Approximate values: calculated results with some random noise added.

The valence band offset ΔEv (positive if lower in BAs) obtained with approximate r2SCAN+rVV10 with HSE06 band edges for HgCdO2 (100) on a boron arsenide (110) substrate is about -1.4 eV.
As for Na3OCl (110) on a La2TiO5 (001) substrate, the valence band offset ΔEv (positive if lower in La2TiO5) with approximate r2SCAN+rVV10 with HSE06 band edges comes out at about 1.94 eV.
The approximate r2SCAN+rVV10 with HSE06 band edges data give the valence band offset ΔEv (positive if lower in C) for magnesium fluoride (100) on a cubic carbon (110) substrate as about -4.28 eV.
With approximate r2SCAN+rVV10 with HSE06 band edges, the valence band offset ΔEv (positive if lower in HfS2) for titanium dioxide (101) [I41/amd] on a hafnium disulfide (0001) substrate is about -1.64 eV.
The valence band offset ΔEv (positive if lower in InSe) that approximate r2SCAN+rVV10 with HSE06 band edges assigns to praseodymium oxysulfide (0001) on an indium monoselenide (0001) [P63/mmc] substrate (remark: 4f levels left out) is about 0.77 eV.
Note that the approximate r2SCAN+rVV10 with HSE06 band edges valence band offset ΔEv (positive if lower in ZnSnF6) for calcium manganite (010) on a zinc hexafluorostannate (01-12) substrate is 2.4 eV.
Density functional theory with approximate r2SCAN+rVV10 with HSE06 band edges puts the valence band offset ΔEv (positive if lower in RbHoS2) for I-42d CuGaTe2(110) on R-3m RbHoS2(10-14) (remark: 4f levels left out) at 1.5 eV.
Q: What is the approximate r2SCAN+rVV10 with HSE06 band edges valence band offset ΔEv (positive if lower in Sr3GeO) for barium hexafluorostannate (10-10) on a Sr3GeO (010) substrate? A: about -6.51 eV.
The approximate r2SCAN+rVV10 with HSE06 band edges functional places the valence band offset ΔEv (positive if lower in GeTe) for I-4 ZnGa2Te4(100) on Fm-3m GeTe(100) at about -0.68 eV.
For strontium cyanamide (01-12) on a NaTlO2 (10-14) substrate, we find the approximate r2SCAN+rVV10 with HSE06 band edges valence band offset ΔEv (positive if lower in NaTlO2) to be about 1.12 eV.
Applied to c-BN (110) on a GST124 (0001) substrate, approximate r2SCAN+rVV10 with HSE06 band edges gives the valence band offset ΔEv (positive if lower in GeSb2Te4) as about -2.9 eV.
Within approximate r2SCAN+rVV10 with HSE06 band edges, the valence band offset ΔEv (positive if lower in InAs) for lanthanum ferrite (100) on an indium arsenide (110) substrate comes to -1.73 eV.
Approximate r2SCAN+rVV10 with HSE06 band edges predicts the valence band offset ΔEv (positive if lower in AlGaAs2) for strontium carbonate (001) on an AlGaAs2 (112) [zincblende (110)] substrate to be about -2.1 eV.
For sodium bromide (100) on a samarium oxysulfide (01-11) substrate (remark: 4f levels left out), approximate r2SCAN+rVV10 with HSE06 band edges gives the valence band offset ΔEv (positive if lower in Sm2O2S) as about -1.28 eV.
Our approximate r2SCAN+rVV10 with HSE06 band edges estimate of the valence band offset ΔEv (positive if lower in GeAsSe) for cubic carbon (100) on a GeAsSe (001) substrate is about 0.46 eV.
This section concerns thulium nitride (100) on a rubidium hexachlorotellurate (100) substrate (remark: 4f levels left out), whose valence band offset ΔEv (positive if lower in Rb2TeCl6) in approximate r2SCAN+rVV10 with HSE06 band edges is 1.77 eV.
